ML estimates for known or invented materials

Ti₂₃.₂Ca₈.₁Sr₃.₃Nb₂.₂O₆₃.₂ glass was studied in ML-r2SCAN+rVV10 (remark: a learned potential made the glass), where its formation energy equals -3.34 eV/atom. amorphous Ta54Y25Hf12Al9 oxide was studied in ML-r2SCAN+rVV10 (remark: a learned potential made the glass), where its formation energy equals -3.34 eV/atom. Within ML-DFT-r2SCAN, non-crystalline CoFeZn (atomic ratio Co:Fe:Zn = 43:40:17) (remark: a learned potential made the glass) is found to have a formation energy of 0.07 eV/atom. Within ML-r2SCAN+rVV10, amorphous Zn39Si27Fe24Sn10 oxide (remark: a learned potential made the glass) is found to have a formation energy of -2.17 eV/atom.